Machine-learning estimates, not calculations

surrogate HSE06 run on alpha-quartz silicon dioxide (P3221, #154), As(Si)-B(Si) finished: E_b (Fermi level at the conduction band minimum, isolated defects minus complex) = -0.58 eV
ML-estimated HSE06 run on β-gallia, Ga(i)-Li(i) finished: E_b (Ga(i) (q = +1) + Li(i) (q = +1) + 2 e⁻ ⇌ (Ga(i)-Li(i)) (q = 0), isolated defects minus complex) = -0.02 eV
ML-estimated HSE06 run on theta-aluminium oxide, La(Al)-Li(i) finished: E_b (La(Al) (q = 0) + Li(i) (q = -1) ⇌ (La(Al)-Li(i)) (q = -1), isolated defects minus complex) = 0.77 eV
estimated HSE06 run on m-hafnium dioxide, F(O)-La(Hf) (remark: shallow levels aren't counted) finished: (1+/0) charge transition level above the VBM = 0.51 eV
ML-predicted HSE06 run on diamond cubic silicon (Fd-3m, #227), C(i)-Mn(i) finished: E_b (C(i) (q = -1) + Mn(i) (q = 0) ⇌ (C(i)-Mn(i)) (q = -1), isolated defects minus complex) = 2.23 eV
estimated HSE06 run on A-type lanthanum(III) oxide, S(O)-La(i) (remark: shallow levels aren't counted) finished: (1-/2-) charge transition level above the VBM = 5.24 eV
ML-HSE06 run on zinc blende SiGe, Mn(Si)-V(Ge), ordered alloy phase finished: E_b (Fermi level at the conduction band minimum, isolated defects minus complex) = 1.35 eV
ML-estimated HSE06 run on 4H-silicon carbide, Cr(C)-P(Si) (remark: shallow levels aren't counted) finished: (2+/1+) charge transition level below the CBM = 2.3 eV
surrogate HSE06 run on bixbyite scandium(III) oxide, Ge(Sc)-P(O) finished: E_b (Ge(Sc) (q = +1) + P(O) (q = +1) ⇌ (Ge(Sc)-P(O)) (q = +2), isolated defects minus complex) = 1.3 eV
ML-estimated HSE06 run on β-silicon nitride, P(Si)-Se(N) (remark: shallow levels aren't counted) finished: (0/2-) charge transition level above the VBM = 4.44 eV
ML-estimated HSE06 run on hexagonal gallium(III) nitride, La(Ga)-Mn(Ga) finished: E_b (La(Ga) (q = 0) + Mn(Ga) (q = -1) ⇌ (La(Ga)-Mn(Ga)) (q = -1), isolated defects minus complex) = 0.14 eV
surrogate HSE06 run on tetragonal zirconium oxide (P42/nmc, #137), migration of the platinum interstitial, net charge 0 finished: migration barrier = 1.51 eV
ML-HSE06 run on bixbyite In2O3 (Ia-3), Hf on In's site next to P on In's site finished: E_b (Fermi level at the conduction band minimum, isolated defects minus complex) = 0.37 eV
ML-predicted HSE06 run on wurtzite zinc(II) oxide (P63mc, #186), As(O)-Y(Zn) finished: E_b (Fermi level in the middle of the gap, isolated defects minus complex) = 0.27 eV